Approximate values from a learned model for possibly hypothetical materials (not simulated directly)

formula & theory & remark & Young's modulus [GPa] \\
\hline
glassy Ge23Te70Se7 (at.%) & ML-r2SCAN+rVV10 & a learned potential made the glass & 19.3 \\
glassy As43Sb10Te13S34 (at.%) & ML-r2SCAN+rVV10 & a learned potential made the glass & 18.8 \\
glassy ZrO2–HfO2–Sc2O3 (63.9 mol% ZrO2, 31.4 mol% HfO2, 4.7 mol% Sc2O3) & ML-r2SCAN+rVV10 & a learned potential made the glass & 142 \\
glassy Si0.83B0.17O0.98N0.62 & ML-r2SCAN+rVV10 & a learned potential made the glass & 119 \\
glassy Al2O3–Ta2O5–La2O3 (53 mol% Al2O3, 39 mol% Ta2O5, 8 mol% La2O3) & ML-r2SCAN+rVV10 & a learned potential made the glass & 113 \\
glassy Ba55Nb19Te14Se12 (at.%) & ML-r2SCAN+rVV10 & a learned potential made the glass & 23.6 \\
glassy SiO2–Al2O3–ZrO2 (90.6 mol% SiO2, 4.2 mol% Al2O3, 5.2 mol% ZrO2) & ML-r2SCAN+rVV10 & a learned potential made the glass & 68 \\
glassy C21H19N26Si34 (mass density 2.154 g cm⁻³) & ML-r2SCAN+rVV10 & a learned potential made the glass & 133 \\
glassy Hf0.72Si0.28O0.84N0.77 & ML-r2SCAN+rVV10 & a learned potential made the glass & 157 \\
amorphous Si54Mg21Sn14Sr11 oxynitride with 42% N & ML-r2SCAN+rVV10 & a learned potential made the glass & 123 \\
amorphous In50Se30P20 oxide & ML-r2SCAN+rVV10 & a learned potential made the glass & 65 \\
glassy Hf0.59Zr0.21Si0.17Al0.03O0.79N0.79 & ML-r2SCAN+rVV10 & a learned potential made the glass & 157 \\
amorphous La-Hf-Zr-O-N (cation ratio La:Hf:Zr = 64:19:17, N/(N+O) = 0.1) & ML-r2SCAN+rVV10 & a learned potential made the glass & 94 \\
glassy HfO2–ZnO–SnO2–Bi2O3 (43.2 mol% HfO2, 29.2 mol% ZnO, 19.5 mol% SnO2, 8.1 mol% Bi2O3) & ML-r2SCAN+rVV10 & a learned potential made the glass & 108 \\
melt-quenched amorphous Pd77Ta5B18 (at.%) & ML-DFT-r2SCAN & a learned potential made the glass; the modulus is about 15% above a fully relaxed glass's & 89 \\
glassy BaO–P2O5 (69.3 mol% BaO, 30.7 mol% P2O5) & ML-r2SCAN+rVV10 & a learned potential made the glass & 40.3 \\
glassy Ge23Te46Se31 (at.%) & ML-r2SCAN+rVV10 & a learned potential made the glass & 17.2 \\
melt-quenched amorphous Fe63Ta9Zr5B23 (at.%) & ML-DFT-r2SCAN & a learned potential made the glass; the modulus is about 15% above a fully relaxed glass's & 174 \\
amorphous Si60H31C9 at 2.199 g/cm³ & ML-r2SCAN+rVV10 & a learned potential made the glass & 94 \\
glassy In2O3–GeO2–Ga2O3–ZrO2 (52.4 mol% In2O3, 34.9 mol% GeO2, 6.3 mol% Ga2O3, 6.3 mol% ZrO2) & ML-r2SCAN+rVV10 & a learned potential made the glass & 102 \\
glassy Fe40Si32B28 (at.%) & ML-DFT-r2SCAN & a learned potential made the glass; the modulus is about 15% above a fully relaxed glass's & 200 \\
glassy Al2O3–TiO2–ZrO2 (36.1 mol% Al2O3, 36.7 mol% TiO2, 27.2 mol% ZrO2) & ML-r2SCAN+rVV10 & a learned potential made the glass & 144 \\
melt-quenched amorphous Fe64Ta14As22 (at.%) & ML-DFT-r2SCAN & a learned potential made the glass; the modulus is about 15% above a fully relaxed glass's & 120 \\
glassy P79N21 (at.%) & ML-DFT-r2SCAN & a learned potential made the glass; the modulus is about 15% above a fully relaxed glass's & 54 \\
glassy Ta11Ge57Te32 (at.%) & ML-r2SCAN+rVV10 & a learned potential made the glass & 48.0 \\
glassy Ga9Te45Se46 (at.%) & ML-r2SCAN+rVV10 & a learned potential made the glass & 19.1 \\
glassy ZrO2–SiO2–HfO2 (49 mol% ZrO2, 44 mol% SiO2, 7 mol% HfO2) & ML-r2SCAN+rVV10 & a learned potential made the glass & 97 \\
glassy In2O3–HfO2–SnO2–ZnO (38.9 mol% In2O3, 33.3 mol% HfO2, 22.2 mol% SnO2, 5.6 mol% ZnO) & ML-r2SCAN+rVV10 & a learned potential made the glass & 118 \\
melt-quenched amorphous W84Ni16 (at.%) & ML-DFT-r2SCAN & a learned potential made the glass; the modulus is about 15% above a fully relaxed glass's & 216 \\
amorphous La53Bi35Hf12 oxide & ML-r2SCAN+rVV10 & a learned potential made the glass & 64 \\
glassy Na2O–Ga2O3–SiO2 (52.4 mol% Na2O, 41.7 mol% Ga2O3, 5.8 mol% SiO2) & ML-r2SCAN+rVV10 & a learned potential made the glass & 58 \\
melt-quenched amorphous Sn51Ba49 (at.%) & ML-r2SCAN+rVV10 & a learned potential made the glass & 30.6 \\